Neural-network predictions for materials that may not exist

With an ML model of the study of a defect (r²SCAN, against HSE06's band edges, with one trapped carrier's self-interaction removed), we obtain for a W substitutional on Al in cubic ordered AlSb₀.₁₂₅As₀.₈₇₅ (space group F-43m) (remark: further charges may be stable) a defect formation energy E_f (E_F at midgap, most favorable chemical potentials) of 2.97 eV. With ML-r²SCAN+rVV10 with HSE06 band edges, we obtain for Fe on Mg's site in Sr2MgBiSb (space group Cmc21) (in the growth that favours it most) (remark: further charges may be stable) a formation energy with the Fermi level at midgap of 1.25 eV. With ML-r²SCAN with HSE06 band edges, we obtain for Al vacancy in Al2SnS (space group I-42d) (in the growth that favours it most) (remark: further charges may be stable) a formation energy with the Fermi level at midgap of 1.68 eV. Calculations on In on Cd's site in Cd2SnSiAs4 (space group I-4) (in the growth that favours it most) with ML-r²SCAN+rVV10 with HSE06 band edges (remark: further charges may be stable) yield a formation energy with the Fermi level at midgap of 0.03 eV. Calculations on a Pd interstitial defect in monoclinic CaCrO₄ (space group P2/c) with an ML model of the study of a defect (r²SCAN, against HSE06's band edges) (remark: further charges may be stable) yield a defect formation energy E_f (E_F at midgap, most favorable chemical potentials) of 1.53 eV. Calculations on Tl on Pb's site in Pb4ZrTi3O12 (space group I4mm) (in the growth that favours it most) with ML-r²SCAN with HSE06 band edges (remark: further charges may be stable) yield a formation energy with the Fermi level at midgap of -0.04 eV. With ML-r²SCAN with HSE06 band edges, we obtain for a Mo substitutional on Zn in S₄Y₂Zn thiospinel (in the growth regime where the defect forms most readily) (remark: further charges may be stable) a formation energy with the Fermi level at midgap of 0.67 eV. Calculations on a Mg substitutional on Ga in orthorhombic Ca₂GaInS₅ (space group Cmc2₁) (in the growth regime where the defect forms most readily) with ML-r²SCAN+rVV10 with HSE06 band edges (remark: further charges may be stable) yield a formation energy with the Fermi level at midgap of 0.31 eV. Calculations on Sb on Te's site in ZnTe (space group P63mc) (in the growth that favours it most) with ML-r²SCAN+rVV10 with HSE06 band edges (remark: further charges may be stable) yield a formation energy with the Fermi level at midgap of 0.08 eV. With an ML model of the study of a defect (r²SCAN, against HSE06's band edges), we obtain for a Co substitutional on Zn in trigonal NiO₂Zn (space group P3m1) (remark: further charges may be stable) a defect formation energy E_f (E_F at midgap, most favorable chemical potentials) of -0.02 eV. With an ML model of the study of a defect (r²SCAN+rVV10, against HSE06's band edges), we obtain for a Sn substitutional on In in tetragonal Ba₄In₂Se₅Te₂ (space group P4/mbm) (remark: further charges may be stable) a defect formation energy E_f (E_F at midgap, most favorable chemical potentials) of 0.47 eV. With ML-r²SCAN with HSE06 band edges, we obtain for La on Ca's site in CaGe2O5 (space group Pbam) (in the growth that favours it most) (remark: further charges may be stable) a formation energy with the Fermi level at midgap of -0.76 eV. Calculations on an In monovacancy in orthorhombic Ca₃In₂₀S₃₅Sr₂ (space group Pmn2₁) (in the growth regime where the defect forms most readily) with ML-r²SCAN with HSE06 band edges (remark: further charges may be stable) yield a formation energy with the Fermi level at midgap of 1.66 eV. With an ML model of the study of a defect (r²SCAN+rVV10, against HSE06's band edges), we obtain for interstitial H in SiS2 (space group P-3m1) (remark: further charges may be stable) a defect formation energy E_f (E_F at midgap, most favorable chemical potentials) of 1.00 eV. Calculations on a B substitutional on C in monoclinic C₇La₄ (space group P2₁/c) (in the growth regime where the defect forms most readily) with ML-r²SCAN with HSE06 band edges (remark: further charges may be stable) yield a formation energy with the Fermi level at midgap of 0.78 eV. Calculations on H vacancy in C8H5KO4 (space group Pca21) (in the growth that favours it most) with ML-r²SCAN with HSE06 band edges (remark: further charges may be stable) yield a formation energy with the Fermi level at midgap of 1.71 eV. Calculations on a Sb substitutional on Ge in rhombohedral Ge₂Li₂Te₃ (space group R-3m) with an ML model of the study of a defect (r²SCAN, against HSE06's band edges) (remark: further charges may be stable) yield a defect formation energy E_f (E_F at midgap, most favorable chemical potentials) of 0.39 eV. With ML-r²SCAN with HSE06 band edges, we obtain for a Be substitutional on B in tetragonal BCa₃N₃ (space group P4/mmm) (in the growth regime where the defect forms most readily) (remark: further charges may be stable) a formation energy with the Fermi level at midgap of -0.17 eV. With an ML model of the study of a defect (r²SCAN+rVV10, against HSE06's band edges), we obtain for a H interstitial defect in hexagonal Se₂W (space group P6₃/mmc) (remark: further charges may be stable) a defect formation energy E_f (E_F at midgap, most favorable chemical potentials) of 1.71 eV. Calculations on Ge on Si's site in CuSi2P3 (space group Cc) (in the growth that favours it most) with ML-r²SCAN with HSE06 band edges (remark: further charges may be stable) yield a formation energy with the Fermi level at midgap of 0.10 eV. Calculations on a La substitutional on Sr in monoclinic Ca₅O₆Sr (space group C2/m) (in the growth regime where the defect forms most readily) with ML-r²SCAN with HSE06 band edges (remark: further charges may be stable) yield a formation energy with the Fermi level at midgap of -1.45 eV. With an ML model of the study of a defect (r²SCAN+rVV10, against HSE06's band edges), we obtain for interstitial H in K3DyAs2S8 (space group C2/c) (remark: further charges may be stable) a defect formation energy E_f (E_F at midgap, most favorable chemical potentials) of 1.19 eV. Calculations on a B substitutional on C in triclinic C₄H₇K₃O₁₂P₂ (space group P-1) with an ML model of the study of a defect (r²SCAN, against HSE06's band edges) (remark: further charges may be stable) yield a defect formation energy E_f (E_F at midgap, most favorable chemical potentials) of 1.63 eV. Calculations on a Na substitutional on Ca in tetragonal AsCa₂S₂Sc (space group I4/mmm) (in the growth regime where the defect forms most readily) with ML-r²SCAN with HSE06 band edges (remark: further charges may be stable) yield a formation energy with the Fermi level at midgap of 0.13 eV. With ML-r²SCAN+rVV10 with HSE06 band edges, we obtain for interstitial Be in hexagonal BeTe (space group P6₃mc) (in the growth regime where the defect forms most readily) (remark: further charges may be stable) a formation energy with the Fermi level at midgap of 3.78 eV. With an ML model of the study of a defect (r²SCAN, against HSE06's band edges), we obtain for interstitial H in Cu2InAlTe4 (space group I-4) (remark: further charges may be stable) a defect formation energy E_f (E_F at midgap, most favorable chemical potentials) of 1.75 eV. Calculations on a vanadium substitutional on Ti in rhombohedral S₂Ti (space group R-3m) (in the growth regime where the defect forms most readily) with ML-r²SCAN+rVV10 with HSE06 band edges (remark: further charges may be stable) yield a formation energy with the Fermi level at midgap of 0.48 eV. With ML-r²SCAN with HSE06 band edges, we obtain for a Bi substitutional on P in orthorhombic NaP (space group P2₁2₁2₁) (in the growth regime where the defect forms most readily) (remark: further charges may be stable) a formation energy with the Fermi level at midgap of 0.77 eV. With ML-r²SCAN with HSE06 band edges, we obtain for a N substitutional on Se in orthorhombic Cu₂S₂SeSi (space group Imm2) (in the growth regime where the defect forms most readily) (remark: further charges may be stable) a formation energy with the Fermi level at midgap of 2.18 eV. With ML-r²SCAN with HSE06 band edges, we obtain for a C substitutional on O in hexagonal BaGeO₆Te (space group P-6c2) (in the growth regime where the defect forms most readily) (remark: further charges may be stable) a formation energy with the Fermi level at midgap of 5.99 eV. With an ML model of the study of a defect (r²SCAN, against HSE06's band edges), we obtain for a Zn interstitial defect in triclinic ordered Hf₀.₂₅Zr₀.₇₅O₂ (space group P1) (remark: further charges may be stable) a defect formation energy E_f (E_F at midgap, most favorable chemical potentials) of 2.58 eV. With an ML model of the study of a defect (r²SCAN+rVV10, against HSE06's band edges), we obtain for an O substitutional on Sb in cubic ordered Ga₀.₂₅Al₀.₇₅Sb (space group P-43m) (remark: further charges may be stable) a defect formation energy E_f (E_F at midgap, most favorable chemical potentials) of 3.36 eV.